# ML estimates for possibly hypothetical materials

We ran ML-r2SCAN+rVV10 with HSE06 band edges on V_Mn in MnGa3As2Te2 (space group P-4m2) (in the growth that favours it most) (remark: further charges may be stable) and found that its formation energy with Fermi level in mid gap is 0.36 eV. We ran ML-r2SCAN on SrHfMg2TaO7 (space group Pm-3m) and found that its mean electron effective mass is 0.99 m_e. We ran ML-r2SCAN and r2SCAN+rVV10 on LiAl4ZnInP2Se6 (space group Pm) and found that its static dielectric constant is 8.7. When the (110) surface plane of Mg3PdAs8 (space group P2/m) is calculated with ML-RPBE, the adsorption energy of OH by RPBE is -0.51 eV. When the (001) surface plane of Se7PtB8F (space group Pmmn) is calculated with an ML model of the study of adsorption in HSE06+D4 (starting from r2SCAN's structures), the adsorption energy of H by HSE06+D4 is -0.26 eV. We ran ML-r2SCAN+rVV10 on Ga3Ge13Se84 glass (remark: a learned potential made the glass) and found that its density is 4.22 g/cm³. When interstitial Ni in CsCu3S2 (space group C2/m) is calculated with an ML model of the study of a defect (r2SCAN+rVV10, against HSE06's band edges) (remark: further charges may be stable), the defect's formation energy in mid-gap, under the growth that favours it is 1.60 eV. We ran ML-r2SCAN on Zr2V4Te4C3 (space group Imm2) and found that its phonon-limited resistivity at 300 K is 95 μΩ cm. We ran ML-r2SCAN+rVV10 on SrNd2Te4 (space group P2/m) and found that its formation energy is -1.79 eV/atom. We ran ML-r2SCAN on MnAuZn4 (space group P6/mmm) and found that its formation energy is -0.12 eV/atom. We ran ML-r2SCAN on a learned potential's paths on V_Al migration in Al6WO12 (space group R-3) (ion charge: 3, path: the easiest) and found that its migration barrier is 2.05 eV. We ran ML-HSE06 on Ba2CoAs (space group Amm2) and found that its estimated band gap is 0.13 eV. We ran ML-r2SCAN+rVV10 with HSE06 band edges on monolayer SnO on Nb(110) (remark: this method failed a lab check) and found that its electron barrier is 1.61 eV. When the (120) surface plane of B2O3 (space group Pbcn) is calculated with ML-r2SCAN, the surface energy is 0.73 J/m2. When Ag2PtAu (space group P4/mmm) is calculated with ML-r2SCAN, the plasma frequency is 6.95 eV. We ran ML-r2SCAN+rVV10 on ML MoSe2 supported on RhTe2 and found that its unrelaxed work of separation is 0.33 J/m². We ran ML-r2SCAN on ZnAl4P2Se4 (space group C222) and found that its electronic permittivity is 6.24. We ran ML-r2SCAN+rVV10 on 96.4HfO2·3.6Nb2O5 glass (remark: a learned potential made the glass) and found that its formation energy is -3.67 eV/atom. We ran ML-r2SCAN on melilite-type Ca2Ga2GeO7 and found that its bulk modulus is 98 GPa. We ran ML-r2SCAN+rVV10 with HSE06 band edges on an Al5C3N (0001)/CaTiO3 (010) stack and found that its valence offset (film less substrate) is 2.52 eV. We ran ML-HSE06 on Ga7Si8Te56Se29 glass (remark: a learned potential made the glass) and found that its estimated gap without tail states is 1.47 eV. When a TaS2 (0001)/cubic C (111) stack, lattice match 3 is calculated with ML-r2SCAN+rVV10 with HSE06 band edges (remark: this method failed a lab check), the electron barrier is 3.38 eV. We ran ML-r2SCAN+rVV10 on the (102) surface plane of YMg6Zr (space group P4/mmm) and found that its surface energy is 1.15 J/m2. When 87Ta2O5·13Nb2O5 glass is calculated with ML-r2SCAN+rVV10 (remark: a learned potential made the glass), the formation energy is -3.01 eV/atom.